Neural-network predictions for real and hypothetical materials (not first-principles results)

With ML-r²SCAN+rVV10, we obtain for a-AsTeSe (atomic ratio As:Te:Se = 6:65:29) (remark: a learned potential made the glass) a Young's modulus of elasticity of 17.7 GPa. Calculations on Sr migration by the interstitial mechanism in SrLa5Se5S [Pm] (path: the easiest) with ML-r²SCAN+rVV10 on a learned potential's paths yield an E_mig of 0.80 eV. With ML-r²SCAN with HSE06 band edges, we obtain for the TaPd₃/Ge(110) interface (remark: this method failed a lab check) a φBn of 0.55 eV. Calculations on the (110) surface of Gd₃SnON₃H₂ [No. 36] with ML-r2SCAN meta-GGA yield a surface energy of 0.93 J m⁻². With an ML model of a learned potential, we obtain for amorphous Ge8Sb6Te81Se5 a volumetric mass density of 5.65 g/cm3. Calculations on Ca₆Pd₅Ga [No. 65] with ML-r2SCAN meta-GGA yield a formation energy per atom of -0.62 eV per atom. Calculations on Mn₅(TeO₃)₆Cl₂ [No. 1] with ML-r²SCAN+U+rVV10 yield a formation energy per atom of -1.47 eV per atom. With ML-r2SCAN meta-GGA, we obtain for Hf and Ga on each other's sites in Mn₄GaHf [No. 2] (charge: 0) a formation energy of a close antisite pair of 1.08 eV. With an ML model of a dielectric-dependent hybrid+SOC, we obtain for the YInO₃/LaScO₃ heterojunction, strained to BaSn₀.₂₅Ti₀.₇₅O₃ (001) (remark: this method failed a lab check) a VBM of YInO₃ relative to LaScO₃ of 0.11 eV. With ML-r²SCAN+rVV10, we obtain for a-Sn₂₅.₇Ga₅.₅Si₃.₁O₆₅.₈ (remark: a learned potential made the glass) a formation energy of -1.86 eV per atom. With ML-r²SCAN+rVV10, we obtain for amorphous W44Bi37Ti19 oxide (remark: a learned potential made the glass) a volumetric mass density of 6.66 g/cm3. Calculations on In and Ca on each other's sites in Ca₃In₁₁ [No. 42] (charge: 0) with ML-r2SCAN meta-GGA yield a formation energy of a close antisite pair of 0.85 eV. With ML-HSE06 hybrid DFT, we obtain for a-Ga₁₈.₄Ta₉.₇Y₇.₉O₆₃.₉ (remark: a learned potential made the glass) a predicted electronic gap counting tail states of 4.83 eV. Calculations on ScRhTe [F-43m] with ML-HSE06 hybrid DFT yield a predicted energy gap of 1.09 eV. Calculations on Y6FeRh5 [Immm] with ML-r2SCAN meta-GGA yield a ħω_p of 3.46 eV. With ML-r²SCAN+rVV10 with HSE06 band edges, we obtain for P-3m1 Sb2Te(0001) on P42/mnm TiO2(110) (remark: this method failed a lab check) a φBn of 0.58 eV. Calculations on Va_Ba in BaZn₁₅S₁₆ [No. 6] with ML-r²SCAN with HSE06 band edges (remark: further charges may be stable) yield a (-1/0) CTL above the VBM of 0.63 eV. Calculations on CuCa₁₅Se₈S₁₆ [No. 8] with ML-HSEsol yield a predicted energy gap of 0.88 eV. With ML-r²SCAN with HSE06 band edges, we obtain for TaRu on InGaAs2(110) (remark: this method failed a lab check) a φBn of -0.10 eV. With ML-r2SCAN meta-GGA, we obtain for the (113) surface of LaAuGa₃ [No. 25] a work function Φ of 3.90 eV. Calculations on a dilute Ge solute in Sn [I41/amd] with ML-r2SCAN meta-GGA yield a solution energy E_sol (elemental solute reference) of 0.47 eV. With ML-r²SCAN+rVV10, we obtain for BaSnO₃(100) [Pm3̄m] on top of SrCaGe(001) [Pnma], lattice match 2 (remark: this method failed a lab check) a W_sep of 2.31 J m⁻². Calculations on Cs2HfI2Br2Cl2 [I4/mmm] with ML-r²SCAN+rVV10 (remark: without LO-TO splitting) yield a top zone-centre optical mode of 281 cm^-1. Calculations on F_O in Tm₃B₅O₁₂ [No. 53] with ML-r²SCAN with HSE06 band edges (remark: further charges may be stable; 4f levels left out) yield a (0/+1) CTL above the VBM of 6.24 eV. Calculations on a-CuGeSeS (atomic ratio Cu:Ge:Se:S = 7:15:34:44) with ML-r²SCAN+rVV10 (remark: a learned potential made the glass) yield a volumetric mass density of 3.39 g/cm3. With ML-r2SCAN meta-GGA, we obtain for amorphous P69Ta10Cr21 (remark: a learned potential made the glass) a volumetric mass density of 5.59 g/cm3. Calculations on HfN(100) [Fm3̄m] on top of YZn(100) [Pm3̄m] with ML-r²SCAN+rVV10 (remark: this method failed a lab check) yield a W_sep of 2.30 J m⁻². With ML-r²SCAN+rVV10, we obtain for bilayer HfSe3 (remark: this method failed a lab check) a work of separation W_sep of 0.339 J m⁻². Calculations on LaPb₃(100) [Pm3̄m] deposited on BaZrO₃(100) [Pm3̄m] with ML-r²SCAN+rVV10 with HSE06 band edges (remark: this method failed a lab check) yield a φBn of 0.38 eV. With ML-r²SCAN+rVV10, we obtain for Sr4SnBiO [Cmcm] a ħω_p of 2.08 eV. With ML-HSE06 with spin-orbit coupling where it matters, over all directions, we obtain for TlAsO3 [P-421c] an electron band mass of 0.86 m_0. With ML-r²SCAN+rVV10, we obtain for a-CoH (atomic ratio Co:H = 84:16, 2.191 g/cc) (remark: a learned potential made the glass) a formation energy of 0.23 eV per atom.